| crystal | method | remark | estimated Tauc band gap [eV] |
|---|---|---|---|
| melt-quenched amorphous Ta17.5La11.2Al4.3O67 | ML-r2SCAN with HSE06's shift | a learned potential made the glass; this method failed a lab check | 5.02 |
| amorphous Ti41Bi24Ta18La17 oxide | ML-r2SCAN with HSE06's shift | a learned potential made the glass; this method failed a lab check | 3.93 |
| melt-quenched amorphous bismuth-tellurium (62 at.% Bi and 38 at.% Te) | ML-r2SCAN with HSE06's shift | a learned potential made the glass; this method failed a lab check | 0.64 |
| melt-quenched amorphous Te18.3Si11.7Zr3.3O66.7 | ML-r2SCAN with HSE06's shift | a learned potential made the glass; this method failed a lab check | 3.81 |
| melt-quenched amorphous germanium-antimony-sulfur (15 at.% Ge, 42 at.% Sb and 43 at.% S) | ML-r2SCAN with HSE06's shift | a learned potential made the glass; this method failed a lab check | 0.71 |
| amorphous La69Si31 oxynitride with 30% N | ML-r2SCAN with HSE06's shift | a learned potential made the glass; this method failed a lab check | 3.66 |
| melt-quenched amorphous antimony-selenium (21 at.% Sb and 79 at.% Se) | ML-r2SCAN with HSE06's shift | a learned potential made the glass; this method failed a lab check | 1.22 |
| melt-quenched amorphous Y28.4Al11.6O60 | ML-r2SCAN with HSE06's shift | a learned potential made the glass; this method failed a lab check | 5.45 |
| melt-quenched amorphous germanium-tellurium-selenium (43 at.% Ge, 46 at.% Te and 11 at.% Se) | ML-r2SCAN with HSE06's shift | a learned potential made the glass; this method failed a lab check | 0.44 |
| amorphous Te64Ba36 oxide | ML-r2SCAN with HSE06's shift | a learned potential made the glass; this method failed a lab check | 3.80 |
| melt-quenched amorphous Si26.2Lu11.8O45.9N16.1 | ML-r2SCAN with HSE06's shift | a learned potential made the glass; this method failed a lab check | 5.12 |
| melt-quenched amorphous Si14.1La12.6Y11.4O56.9N4.9 | ML-r2SCAN with HSE06's shift | a learned potential made the glass; this method failed a lab check | 4.93 |
| melt-quenched amorphous Al16.2Si12.9Hf8.7Zr3.7O25.7N32.8 | ML-r2SCAN with HSE06's shift | a learned potential made the glass; this method failed a lab check | 3.79 |
| melt-quenched amorphous La33.8Al7.4O52.9N5.9 | ML-r2SCAN with HSE06's shift | a learned potential made the glass; this method failed a lab check | 3.62 |
| melt-quenched amorphous titanium-germanium-antimony-selenium (13 at.% Ti, 30 at.% Ge, 27 at.% Sb and 30 at.% Se) | ML-r2SCAN with HSE06's shift | a learned potential made the glass; this method failed a lab check | 0.71 |
| amorphous Ge37Sb37Se17S9 | ML-r2SCAN with HSE06's shift | a learned potential made the glass; this method failed a lab check | 0.31 |
| melt-quenched amorphous Si19.6Al17.2Hf4.1O30.7N28.4 | ML-r2SCAN with HSE06's shift | a learned potential made the glass; this method failed a lab check | 4.40 |
| melt-quenched amorphous zinc-indium-selenium (11 at.% Zn, 6 at.% In and 83 at.% Se) | ML-r2SCAN with HSE06's shift | a learned potential made the glass; this method failed a lab check | 1.34 |
| melt-quenched amorphous germanium-silicon-phosphorus-selenium (20 at.% Ge, 23 at.% Si, 16 at.% P and 41 at.% Se) | ML-r2SCAN with HSE06's shift | a learned potential made the glass; this method failed a lab check | 1.30 |
| melt-quenched amorphous La25Si15.3Al2.1O30.5N27.1 | ML-r2SCAN with HSE06's shift | a learned potential made the glass; this method failed a lab check | 3.55 |
| melt-quenched amorphous Zr19.8W10.2O70.1 | ML-r2SCAN with HSE06's shift | a learned potential made the glass; this method failed a lab check | 4.19 |
| melt-quenched amorphous tungsten-tellurium-selenium (31 at.% W, 54 at.% Te and 15 at.% Se) | ML-r2SCAN with HSE06's shift | a learned potential made the glass; this method failed a lab check | 1.33 |
| melt-quenched amorphous indium-tin-tellurium-selenium (20 at.% In, 16 at.% Sn, 32 at.% Te and 32 at.% Se) | ML-r2SCAN with HSE06's shift | a learned potential made the glass; this method failed a lab check | 0.69 |
| melt-quenched amorphous tungsten-tellurium-selenium (8 at.% W, 78 at.% Te and 14 at.% Se) | ML-r2SCAN with HSE06's shift | a learned potential made the glass; this method failed a lab check | 0.64 |
| amorphous Si53Al19Ba16Ca12 oxynitride with 41% N | ML-r2SCAN with HSE06's shift | a learned potential made the glass; this method failed a lab check | 4.72 |
| melt-quenched amorphous Ga-doped HfO2 (9 cation % Ga) | ML-r2SCAN with HSE06's shift | a learned potential made the glass; this method failed a lab check | 5.40 |
| amorphous C63Ba37 oxynitride with 31% N | ML-r2SCAN with HSE06's shift | a learned potential made the glass; this method failed a lab check | 4.51 |
| melt-quenched amorphous Si25B15.3O32.8N26.8 | ML-r2SCAN with HSE06's shift | a learned potential made the glass; this method failed a lab check | 5.14 |
| amorphous La59Ni20B21 oxynitride with 50% N | ML-r2SCAN with HSE06's shift | a learned potential made the glass; this method failed a lab check | 2.97 |
| amorphous Sb50K36P14 oxide | ML-r2SCAN with HSE06's shift | a learned potential made the glass; this method failed a lab check | 3.61 |
| melt-quenched amorphous Bi18Zr10.9Nb6.3O64.7 | ML-r2SCAN with HSE06's shift | a learned potential made the glass; this method failed a lab check | 3.63 |
| melt-quenched amorphous arsenic-tellurium (5 at.% As and 95 at.% Te) | ML-r2SCAN with HSE06's shift | a learned potential made the glass; this method failed a lab check | 0.48 |